Ga8Ag2B2Mo3 (221) in P4/mbm, #127 | ML-r²SCAN | surface energy per unit area: 1.16 J m⁻²
Sc3CoIr2 in P-3m1, (01-14) surface | ML-r²SCAN | surface energy per unit area: 2.03 J m⁻²
CdGePTe (11-23) in R3m, #160 | ML-r²SCAN | surface energy per unit area: 0.30 J m⁻²
Sr2ZnSn2O7 (110) in P-421m, #113 | ML-r²SCAN+rVV10 | surface energy per unit area: 1.15 J m⁻²